Table 1. Selected properties of KNi0.03Zn0.97F3 (space group Pm-3m). ML-estimated Debye temperature: 500 K
The accepted ML-estimated Debye temperature of Lu3Fe12Sn3B3Ru2 is 349 kelvins.